Estimated by a model fitted to DFT

HfO2 (space group Pca21), complex of Al in place of one Hf atom and a Fe atom occupying a Hf site
functional: ML-estimated HSE06
remark: shallow levels aren't counted
ε(-2/-3) − E_V: 3.53 eV

hexagonal La2O3, Br in interstitial configuration carrying total charge -1
functional: ML-r2SCAN
diffusion barrier: 0.9 eV

wurtzite GaN, nearest-neighbor pair of Y substituting for Ga and N in place of one Ga atom
functional: surrogate HSE06
remark: shallow levels aren't counted
transition level for +1/0 relative to the VBM: 1.7 eV

wurtzite AlN (space group P63mc), C on N's site next to Mn on Al's site
functional: ML-predicted HSE06
binding energy (positive if they attract) (C_N(-1) + Mn_Al(0) → C_N–Mn_Al(-1)): 0.71 eV